Estimated by a model fitted to DFT

SmSI(0001) [R-3m] with a TaSi2(10-11) [P6422] overlayer by surrogate r2SCAN+rVV10 (remark: this method failed a lab check: work of separation) => work of separation per unit area 0.44 J/m2